Wherever a method is named below, the value is a machine-learned estimate of what it would give, not a calculation or measurement. Some random noise has been added.

The entry for a complex of Sr occupying one Ge site and Ni on the Ge sublattice at nearest-neighbour separation in SiGe, ordered as zinc blende (the real alloy is random) records the ML-estimated HSE06 binding energy (neutral pair relative to its separate neutral parts, positive if bound) as about 1.19 eV.
Property: binding energy; system: one S atom in place of a host Si atom as a nearest neighbour of interstitial Cu in SiGe, ordered as zinc blende (the real alloy is random) (remark: all defects neutral); ML-estimated HSE06 value: about 1.17 eV.
Turning to a vacancy whose nearest neighbours include one Zn and one Se in Ge (remark: all defects neutral), the ML-estimated HSE06 total cluster binding energy amounts to 3.4 eV.
Q: What is the ML-estimated HSE06 neutral binding energy (referenced to the two isolated neutral defects, positive if pairing is favoured) for Ge with one B atom in an interstitial position sitting right next to a single B atom replacing Ge? A: about 1.8 eV.
Estimated association energy (energy released on pairing, with all species neutral) for a defect pair in SiGe (F-43m) with a single Re atom replacing Si next to Zr substituting for Si (ML-estimated HSE06): about 0.9 eV.
The entry for the BSb3V cluster in Ge (Fd-3m) (remark: all defects neutral) records the ML-estimated HSE06 total binding energy as 4.9 eV.
Within ML-estimated HSE06, the neutral binding energy (referenced to the two isolated neutral defects, positive if pairing is favoured) for a substitutional B atom and Ga on the Si sublattice side by side in Si (Fd-3m) comes to 0.35 eV.
The entry for S on the Si sublattice in the first coordination shell of the Ag-on-Si substitution in Si (Fd-3m) records the ML-estimated HSE06 complex binding energy (sum of the two neutral formation energies minus that of the neutral pair) as 2.49 eV.
If ML-estimated HSE06 is used for substitutional Pt on the Si site next to a substitutional Sr atom in silicon, the resulting neutral-pair binding energy is about 1.85 eV.
If ML-estimated HSE06 is used for W at a site normally held by Si paired with the Ru_Si substitutional defect at nearest-neighbour distance in silicon, the resulting pair dissociation energy (energy needed to split the neutral pair into isolated neutral defects) is 1.3 eV.
The table lists the ML-estimated HSE06 capture energy (drop in energy on adding one neutral interstitial to the neutral cluster) for an interstitial B atom added to the vacancy-dopant cluster NV in germanium as 4.1 eV.
The predicted binding energy for the first-neighbour pair formed by Ni at a site normally held by Ge and vanadium substituting for Ge in SiGe, ordered as zinc blende (the real alloy is random) (remark: all defects neutral), using ML-estimated HSE06, is 1.1 eV.
Based on ML-estimated HSE06, the full dissociation energy (cost of separating the cluster into a vacancy and individual dopants, all neutral) for a cluster of one Se and three Sn substituted next to a vacancy in Ge is estimated at about 3.75 eV.
When a pair of adjacent defects in Si (Fd-3m) comprising Sr on the Si sublattice and the Be-on-Si substitution is treated with ML-estimated HSE06, the defect binding energy (pair and separate parts all uncharged, positive means bound) is 1.8 eV.
